crystal  symmetry  system  method  adsorption energy of hydrogen from HSE06 with the D4 dispersion correction [eV]
Ba$_{2}$BeP$_{2}$  Ibam  (130) slab  an ML model of the study of adsorption in HSE06+D4 (starting from r2SCAN's structures)  0.34